Estimates, from a fitted model

ML-estimated average volume per atom [Å³]
K₂Al₂As₀.₀₆Sb₁.₉₄O₇: 17.15
Ba₂ScInTe₅: 34.6
BiPSe₄: 27.0
BaCa₆As₄S₁₇: 24.2
Rb₂Pd₀.₆Pt₀.₄C₂: 26.4
C₆F₄Br₅Bi₂S₄: 22.6
HfZrCo₂Sb₂: 18.45
Pr₃O₇N: 14.28